# Predictions of a model fitted to DFT for known or invented materials

- R-3m KLaTe2(10-11) on F-43m DyNiSb(100): ML-r2SCAN+rVV10 with HSE06 band edges (remark: 4f levels left out) hole barrier from KLaTe2 into DyNiSb -1.5 eV
- TeO3 (01-12) [R-3c]/Mg2GeO4 (110) [Fd-3m]: ML-r2SCAN+rVV10 with HSE06 band edges hole barrier from TeO3 into Mg2GeO4 -0.6 eV